# Values estimated by a neural network for materials that may not exist (not calculations)

Within ML-r2SCAN, Hf2GaBi3 (P-4m2) is found to have a reflectance (λ = 650 nm) of 48.2 %.
PtSc2CBi (P4/mmm) was studied in ML-r2SCAN, where its reflectance (λ = 650 nm) equals 48.4 %.
Within ML-r2SCAN, TiPd2Zn (Pmmn) is found to have a reflectance (λ = 650 nm) of 56.4 %.
Within ML-r2SCAN, Sc6GeSi2Se3 (C2/m) is found to have a reflectance (λ = 650 nm) of 43.5 %.